Estimates, from a fitted model

For each compound: ML-estimated Debye θ [K]; ML-estimated polycrystalline Young's modulus [GPa]
Ba2MgPt2 180 59
La3Mn4In4 210 69
Bi2Mn3Se8Si2 190 45
C2CeRu 370 180
Nb0.8CoSb0.9As0.1 380 200
Te0.97S0.03 150 41
H2Pt3 (P63/mmc) 250 150
Be2GeS4 450 100
S3Sb6Zn20 210 57
Fe2PPd (I-4) 330 140
Co2Mo4Te8 (R-3) 190 64
OPdTe 230 66
YbZn13 330 130
Mo7Zr3 370 190
Ge2SnTb2 250 100
O4Pr3Sn13 200 66